Output of a DFT surrogate for real and hypothetical materials (not first-principles results)

Calculations on Ag₂AlBTe₄ (I4̄) with ML-r²SCAN with spin–orbit coupling yield a CB spin-splitting coefficient α of 0.1743 eV Å. With ML-r²SCAN with spin–orbit coupling, we obtain for Cs₂Ba₂US₆ (C2/m) a CB spin-splitting coefficient α of 0.0000 eV Å. Calculations on ZrAgIn (F4̄3m) with ML-r²SCAN with spin–orbit coupling yield a CB spin-splitting coefficient α of 0.1905 eV Å. With ML-r²SCAN with spin–orbit coupling, we obtain for antifluorite Na₂O a CB spin-splitting coefficient α of 0.0000 eV Å. With ML-r²SCAN with spin–orbit coupling, we obtain for AgAs15O40 (C2) a CB spin-splitting coefficient α of 0.0650 eV Å. With ML-r²SCAN with spin–orbit coupling, we obtain for ordered Ba₀.₅Sr₀.₅Te (R3̄m) a CB spin-splitting coefficient α of 0.0000 eV Å. Calculations on SrSnTe3 (P21/c) with ML-r²SCAN with spin–orbit coupling yield a CB spin-splitting coefficient α of 0.0000 eV Å. Calculations on In₆PdBr₁₀ (P1̄) with ML-r²SCAN with spin–orbit coupling yield a CB spin-splitting coefficient α of 0.0000 eV Å. With ML-r²SCAN with spin–orbit coupling, we obtain for Ca2SeH2 (R-3m) a CB spin-splitting coefficient α of 0.0000 eV Å. With ML-r²SCAN with spin–orbit coupling, we obtain for NaAcP₂S₆ (P1̄) a CB spin-splitting coefficient α of 0.0000 eV Å. Calculations on Zn₁₆I₂₁Br₈Cl₃ (C2/m) with ML-r²SCAN with spin–orbit coupling yield a CB spin-splitting coefficient α of 0.0000 eV Å. With ML-r²SCAN with spin–orbit coupling, we obtain for MgIrF₆ (P312) a CB spin-splitting coefficient α of 0.1004 eV Å. Calculations on RbLiO (P1) with ML-r²SCAN with spin–orbit coupling yield a CB spin-splitting coefficient α of 0.0636 eV Å. Calculations on Ba₂TiBi₃Cl₃O₇ (I4mm) with ML-r²SCAN with spin–orbit coupling yield a CB spin-splitting coefficient α of 0.2378 eV Å. Calculations on CsAgSrI₄ (P2₁/m) with ML-r²SCAN with spin–orbit coupling yield a CB spin-splitting coefficient α of 0.0000 eV Å. With ML-r²SCAN with spin–orbit coupling, we obtain for O₇H₅N₅ (P2₁/m) a CB spin-splitting coefficient α of 0.0000 eV Å. Calculations on LaTaON₂ (Pmc2₁) with ML-r²SCAN with spin–orbit coupling yield a CB spin-splitting coefficient α of 0.2622 eV Å. With ML-r²SCAN with spin–orbit coupling, we obtain for CsLiBeH₄ (P2₁/m) a CB spin-splitting coefficient α of 0.0000 eV Å. With ML-r²SCAN with spin–orbit coupling, we obtain for AgZnBr3 (C2/m) a CB spin-splitting coefficient α of 0.0000 eV Å. With ML-r²SCAN with spin–orbit coupling, we obtain for C₃F₁₀MnCl₃N (Pnma) a CB spin-splitting coefficient α of 0.0000 eV Å. With ML-r²SCAN with spin–orbit coupling, we obtain for Ca₂P₂Se₆ (R3̄) a CB spin-splitting coefficient α of 0.0000 eV Å. With ML-r²SCAN with spin–orbit coupling, we obtain for ZnSiSb (C2) a CB spin-splitting coefficient α of 0.3454 eV Å. With ML-r²SCAN with spin–orbit coupling, we obtain for LaThSiO₄N (P2₁/c) a CB spin-splitting coefficient α of 0.0000 eV Å. Calculations on Cs₂As₆Te (P1) with ML-r²SCAN with spin–orbit coupling yield a CB spin-splitting coefficient α of 0.1488 eV Å. With ML-r²SCAN with spin–orbit coupling, we obtain for K₂As₂OF₁₀ (P2₁/m) a CB spin-splitting coefficient α of 0.0000 eV Å. Calculations on C₁₂H₁₅N₃O (P1) with ML-r²SCAN with spin–orbit coupling yield a CB spin-splitting coefficient α of 0.0054 eV Å. Calculations on LiAlGe₂As₄ (I4̄) with ML-r²SCAN with spin–orbit coupling yield a CB spin-splitting coefficient α of 0.1021 eV Å. With ML-r²SCAN with spin–orbit coupling, we obtain for MgScRbBr₆ (P312) a CB spin-splitting coefficient α of 0.0613 eV Å. Calculations on Ga₆Si₂Se₄S (I4₁md) with ML-r²SCAN with spin–orbit coupling yield a CB spin-splitting coefficient α of 0.0929 eV Å. With ML-r²SCAN with spin–orbit coupling, we obtain for C₁₂H₃₂CaO₁₉ (C2) a CB spin-splitting coefficient α of 0.0070 eV Å. Calculations on NiCaF₅ (C2/c) with ML-r²SCAN with spin–orbit coupling yield a CB spin-splitting coefficient α of 0.0000 eV Å. Calculations on HgTeCl (C2/m) with ML-r²SCAN with spin–orbit coupling yield a CB spin-splitting coefficient α of 0.0000 eV Å.